Estimated by a model fitted to DFT

* cubic Y2O3 [Ia-3], Ta on Y's site next to Zr on Y's site: ML-estimated hybrid DFT (HSE06) binding energy E$_b$ (Ta$_\text{Y}$ (q = 0) + Zr$_\text{Y}$ (q = -1) → (Ta$_\text{Y}$–Zr$_\text{Y}$) (q = -1), positive = bound) 0.47 eV
* HfO2 [Pca21], Br migration by the interstitial mechanism, polar orthorhombic, charge +3: surrogate hybrid DFT (HSE06) migration barrier 1.77 eV
* m-zirconia, N$_\text{O}$–Va$_\text{Zr}$: ML-estimated hybrid DFT (HSE06) (remark: shallow levels aren't counted) charge-state transition level (+3/+1) referenced to the VBM 1.99 eV
* ZnO (zinc oxide), Na$_\text{Zn}$–P$_\text{O}$: ML-predicted hybrid DFT (HSE06) (remark: shallow levels aren't counted) charge-state transition level (+4/+2) referenced to the VBM 0.95 eV
* C54 titanium disilicide, diffusion of Si-site Mn via Si vacancies: ML-estimated DFT (r2SCAN) migration barrier 1.27 eV
* anatase TiO2 [I41/amd], vacancy of O next to interstitial Ni: ML-estimated hybrid DFT (HSE06) binding energy E$_b$ (Va$_\text{O}$ (q = +2) + Ni$_\text{i}$ (q = +1) → (Va$_\text{O}$–Ni$_\text{i}$) (q = +3), positive = bound) -0.05 eV
* InP (indium phosphide), Ti$_\text{i}$ migration, q = 0: estimated hybrid DFT (HSE06) migration barrier 1.16 eV
* beta-gallium oxide [C2/m], K$_\text{Ga}$–Zn$_\text{Ga}$: surrogate hybrid DFT (HSE06) (remark: shallow levels aren't counted) charge-state transition level (0/−1) referenced to the VBM 1.24 eV
* fluorite calcium fluoride, C$_\text{F}$–Mn$_\text{Ca}$: surrogate hybrid DFT (HSE06) binding energy E$_b$ (Fermi energy at the conduction band edge, positive = bound) -0.35 eV
* GaAs (gallium arsenide), Lu$_\text{Ga}$–Si$_\text{As}$: ML-hybrid DFT (HSE06) binding energy E$_b$ (Fermi energy at the valence band edge, positive = bound) 0.09 eV
* GaN (gallium nitride), P$_\text{Ga}$–H$_\text{i}$: estimated hybrid DFT (HSE06) (remark: shallow levels aren't counted) charge-state transition level (+3/+1) under the CBM 1.63 eV
* Si (silicon), complex of a substitutional S atom and a vanadium interstitial defect: ML-hybrid DFT (HSE06) (remark: shallow levels aren't counted) charge-state transition level (+2/+1) referenced to the VBM 0.04 eV
* cuprite cuprous oxide, B$_\text{i}$ migration, q = -1: estimated hybrid DFT (HSE06) migration barrier 1.21 eV
* romarchite (tin monoxide), I$_\text{O}$–Zn$_\text{Sn}$: ML-hybrid DFT (HSE06) binding energy E$_b$ (neutral pair from neutral constituents, positive = bound) 1.03 eV
* cubic indium oxide, S$_\text{O}$–N$_\text{i}$: estimated hybrid DFT (HSE06) (remark: shallow levels aren't counted) charge-state transition level (+6/+3) referenced to the VBM 0.58 eV
* GaP (gallium phosphide), Zn$_\text{Ga}$–Ni$_\text{i}$: ML-estimated hybrid DFT (HSE06) (remark: shallow levels aren't counted) charge-state transition level (0/−1) under the CBM 1.24 eV
* garnet YAG, Ga$_\text{i}$ migration, q = +1: ML-hybrid DFT (HSE06) migration barrier 0.6 eV
* 4H-SiC [P63mc], Ge on Si's site next to O on Si's site: ML-hybrid DFT (HSE06) (remark: shallow levels aren't counted) charge-state transition level (+2/+1) referenced to the VBM 0.62 eV
* alpha-quartz germanium dioxide [P3$_1$21], Be$_\text{Ge}$–K$_\text{Ge}$: ML-estimated hybrid DFT (HSE06) binding energy E$_b$ (Be$_\text{Ge}$ (q = -2) + K$_\text{Ge}$ (q = -3) → (Be$_\text{Ge}$–K$_\text{Ge}$) (q = -5), positive = bound) -2.09 eV
* beta-silicon nitride [P6$_3$/m], Ge$_\text{Si}$–Y$_\text{Si}$: ML-predicted hybrid DFT (HSE06) (remark: shallow levels aren't counted) charge-state transition level (+1/0) referenced to the VBM 0.23 eV
* wurtzite beryllium oxide [P6$_3$mc], C$_\text{Be}$–C$_\text{O}$: surrogate hybrid DFT (HSE06) (remark: shallow levels aren't counted) charge-state transition level (−2/−4) referenced to the VBM 8.83 eV
* LiTaO3 [R3c], Ge migration by the interstitial mechanism, rhombohedral, charge +4: surrogate DFT (r2SCAN) migration barrier 2.46 eV
* HfSiO$_4$ (hafnium silicate) [I4$_1$/amd], Nb$_\text{Hf}$–Va$_\text{O}$: surrogate hybrid DFT (HSE06) binding energy E$_b$ (neutral pair from neutral constituents, positive = bound) 0.66 eV
* ordered Hf$_{0.5}$Zr$_{0.5}$O$_2$ [Pc], Na$_\text{Hf}$–Sc$_\text{Hf}$, ordered mixed crystal: estimated hybrid DFT (HSE06) (remark: shallow levels aren't counted) charge-state transition level (−1/−2) referenced to the VBM 1.33 eV